Approximate values from a learned model for real and hypothetical materials (not simulated directly)

We ran ML-r2SCAN+rVV10 on amorphous In58Sn22Si20 oxide (remark: a learned potential made the glass) and found that its Young modulus is 102 GPa.
We ran ML-r2SCAN+rVV10 on amorphous Zr65Al15Ta13P7 oxide (remark: a learned potential made the glass) and found that its Young modulus is 125 GPa.
When non-crystalline hafnium zirconium aluminum silicon oxynitride (Zr/(Hf+Zr+Al+Si) = 0.17, Al/(Hf+Zr+Al+Si) = 0.1, Si/(Hf+Zr+Al+Si) = 0.05, N/(N+O) = 0.5) is calculated with ML-r2SCAN+rVV10 (remark: a learned potential made the glass), the Young modulus is 162 GPa.
When non-crystalline Al₀.₅₉Si₀.₄₁O₁.₇₀₅ is calculated with ML-r2SCAN+rVV10 (remark: a learned potential made the glass), the Young modulus is 105 GPa.
When non-crystalline silicon aluminum oxynitride (Al/(Si+Al) = 0.3, N/(N+O) = 0.55) is calculated with ML-r2SCAN+rVV10 (remark: a learned potential made the glass), the Young modulus is 183 GPa.
When non-crystalline Ti₀.₇Ba₀.₃O₁.₇ is calculated with ML-r2SCAN+rVV10 (remark: a learned potential made the glass), the Young modulus is 79 GPa.
When amorphous Cu79Al14Nb7 oxide is calculated with ML-r2SCAN+rVV10 (remark: a learned potential made the glass), the Young modulus is 83 GPa.
We ran ML-r2SCAN+rVV10 on non-crystalline Zr₀.₈₃Al₀.₁₇O₁.₉₂ (remark: a learned potential made the glass) and found that its Young modulus is 142 GPa.
We ran ML-r2SCAN+rVV10 on non-crystalline Ge₀.₂₇P₀.₆₄Se₀.₀₉ (remark: a learned potential made the glass) and found that its Young modulus is 43.8 GPa.
We ran ML-r2SCAN+rVV10 on amorphous Si13S40Se47 (remark: a learned potential made the glass) and found that its Young modulus is 10.6 GPa.
We ran ML-r2SCAN+rVV10 on non-crystalline silicon aluminum oxynitride (Al/(Si+Al) = 0.31, N/(N+O) = 0.36) (remark: a learned potential made the glass) and found that its Young modulus is 149 GPa.
We ran ML-r2SCAN+rVV10 on non-crystalline La₀.₄₈Ti₀.₂₅Ga₀.₂₄Hf₀.₀₃O₁.₆₄ (remark: a learned potential made the glass) and found that its Young modulus is 92 GPa.
We ran ML-r2SCAN+rVV10 on non-crystalline Zr₀.₆₃Y₀.₃Ti₀.₀₇O₁.₈₅ (remark: a learned potential made the glass) and found that its Young modulus is 132 GPa.
When non-crystalline Al₀.₆₄Ga₀.₂₇Hf₀.₀₉O₁.₅₄₅ is calculated with ML-r2SCAN+rVV10 (remark: a learned potential made the glass), the Young modulus is 147 GPa.
We ran ML-r2SCAN+rVV10 on non-crystalline silicon lanthanum oxynitride (La/(Si+La) = 0.32, N/(N+O) = 0.5) (remark: a learned potential made the glass) and found that its Young modulus is 114 GPa.
We ran ML-r2SCAN+rVV10 on non-crystalline hafnium silicon aluminum oxynitride (Si/(Hf+Si+Al) = 0.11, Al/(Hf+Si+Al) = 0.11, N/(N+O) = 0.5) (remark: a learned potential made the glass) and found that its Young modulus is 165 GPa.